{"compound": "W3MnTi10Ba3O34", "space_group": "P-1, #2", "method": "ML-r2SCAN", "predicted volume deformation potential of the band gap a_V [eV]": -2.55}
{"compound": "Ba6TeSe5", "space_group": "C2/m, #12", "method": "ML-r2SCAN+rVV10", "predicted volume deformation potential of the band gap a_V [eV]": 1.83}
{"compound": "CuHCN", "space_group": "P-1, #2", "method": "ML-r2SCAN", "predicted volume deformation potential of the band gap a_V [eV]": 1.31}
{"compound": "LaNdRhIrO6", "space_group": "R3", "method": "ML-r2SCAN", "remark": "4f levels left out", "predicted volume deformation potential of the band gap a_V [eV]": -2.66}
{"compound": "Mg2CaRaPNF2", "space_group": "P-1, #2", "method": "ML-r2SCAN", "predicted volume deformation potential of the band gap a_V [eV]": -2.25}
{"compound": "Zr3Mn4Be3O12S", "space_group": "P-43n, #218", "method": "ML-r2SCAN+U", "predicted volume deformation potential of the band gap a_V [eV]": 1.03}
{"compound": "CoFeV2O8", "space_group": "P21/m, #11", "method": "ML-r2SCAN+U", "predicted volume deformation potential of the band gap a_V [eV]": 0.03}
{"compound": "Ba5Se4O", "space_group": "Immm, #71", "method": "ML-r2SCAN+rVV10", "predicted volume deformation potential of the band gap a_V [eV]": 1.72}
{"compound": "Nd5Ir2O10Cl", "space_group": "C2/m", "method": "ML-r2SCAN", "remark": "4f levels left out", "predicted volume deformation potential of the band gap a_V [eV]": -2.58}
{"compound": "NiV3MnTiO12", "space_group": "P21, #4", "method": "ML-r2SCAN+U", "predicted volume deformation potential of the band gap a_V [eV]": 0.98}
{"compound": "K4AsS4", "space_group": "I-42m, #121", "method": "ML-r2SCAN", "predicted volume deformation potential of the band gap a_V [eV]": 0.40}
{"compound": "MnNbSr4O8", "space_group": "Cmmm, #65", "method": "ML-r2SCAN+U", "predicted volume deformation potential of the band gap a_V [eV]": 2.08}
{"compound": "Mo3ZrMg8Ho4O24", "space_group": "R3, #146", "method": "ML-r2SCAN+U", "remark": "4f levels left out", "predicted volume deformation potential of the band gap a_V [eV]": 0.32}
{"compound": "NbFeSr4O8", "space_group": "P4/mcc, #124", "method": "ML-r2SCAN+U", "predicted volume deformation potential of the band gap a_V [eV]": 2.23}
{"compound": "CaSiP2", "space_group": "C2/c, #15", "method": "ML-r2SCAN", "predicted volume deformation potential of the band gap a_V [eV]": 2.05}
{"compound": "BiSF", "space_group": "Pnma, #62", "method": "ML-r2SCAN+rVV10", "predicted volume deformation potential of the band gap a_V [eV]": 1.20}